Predictions of a model fitted to DFT for known or invented materials (not first-principles results)

- SnGe2N2 (space group Cmc21, #36), antimony dopant on a tin site (Sb_Sn): ML-DFT-HSE06 (remark: further charges may be stable) charge-state transition level (+/0) referenced to the VBM 1.64 eV